NiV$_3$S$_6$ in No. 2 by ML-r2SCAN → estimated band-gap energy 0.00 eV
Lu3Hf2FeMo6O13 in P4mm by ML-r2SCAN → estimated band-gap energy 0.00 eV
Ag$_{10}$C$_4$O$_{13}$ in No. 2 by ML-r2SCAN → estimated band-gap energy 0.61 eV
ScPd2Pt in P4/mmm by ML-r2SCAN → estimated band-gap energy 0.00 eV
Mg$_2$NiAs in No. 194 by ML-r2SCAN → estimated band-gap energy 0.00 eV
CaMn$_2$F$_6$ in No. 162 by ML-r2SCAN+rVV10 → estimated band-gap energy 3.12 eV
ScNb$_4$MoB$_{12}$ in No. 191 by ML-r2SCAN → estimated band-gap energy 0.00 eV
Ni8GePt8Rh in P21 by ML-r2SCAN → estimated band-gap energy 0.00 eV
Zr2Ti4Be12Co5C10 in R3m by ML-r2SCAN → estimated band-gap energy 0.00 eV
Ag$_3$MnCl$_7$ in No. 8 by ML-r2SCAN+U+rVV10 → estimated band-gap energy 0.00 eV
Ca3RuInP4 in Pmn21 by ML-r2SCAN → estimated band-gap energy 0.00 eV
Ag$_3$ZnO$_2$ in No. 157 by ML-r2SCAN → estimated band-gap energy 0.00 eV
ordered Rb0.25K0.75Cu3Se2 in Pm, No. 6 by ML-r2SCAN+rVV10 → estimated band-gap energy 0.32 eV
Ca3YO4 in R-3m by ML-PBEsol → estimated band-gap energy 0.00 eV
K3TaTe4 in Pnma by ML-r2SCAN+rVV10 → estimated band-gap energy 1.71 eV
MoZnAl2 in I4/mmm by ML-r2SCAN → estimated band-gap energy 0.00 eV
Rh$_2$AuNi$_8$ in No. 12 by ML-r2SCAN → estimated band-gap energy 0.00 eV
HfAuIn$_2$ in No. 123 by ML-r2SCAN → estimated band-gap energy 0.00 eV
SrPbI$_4$ in No. 12 by ML-r2SCAN+rVV10 → estimated band-gap energy 3.02 eV
Cu4Nb5 in I4/mmm by ML-r2SCAN → estimated band-gap energy 0.00 eV
MgTa3O6 in Ia-3 by ML-r2SCAN → estimated band-gap energy 0.00 eV
Hg3EuI8 in R-3m by ML-r2SCAN+rVV10 → estimated band-gap energy 0.04 eV
YZnB5O10 in Fddd by ML-r2SCAN → estimated band-gap energy 5.60 eV
U$_2$Co$_3$Si in No. 194 by ML-r2SCAN → estimated band-gap energy 0.00 eV
Ba$_2$ZnIn in No. 123 by ML-r2SCAN → estimated band-gap energy 0.00 eV
NbTeN in P21/m by ML-r2SCAN → estimated band-gap energy 0.00 eV
K$_3$AuO$_2$ in No. 92 by ML-r2SCAN → estimated band-gap energy 2.58 eV
Hf$_3$Mg$_6$Zr$_2$Ir$_{12}$Au$_3$ in No. 12 by ML-r2SCAN → estimated band-gap energy 0.00 eV
BaTa$_8$O$_{14}$ in No. 55 by ML-r2SCAN → estimated band-gap energy 0.37 eV
Nb$_9$Ni$_4$Ge in No. 140 by ML-r2SCAN → estimated band-gap energy 0.00 eV
C$_2$IrO$_6$ in No. 136 by ML-TASK → estimated band-gap energy 0.26 eV
K2PtTe2 in Immm by ML-r2SCAN+rVV10 → estimated band-gap energy 0.98 eV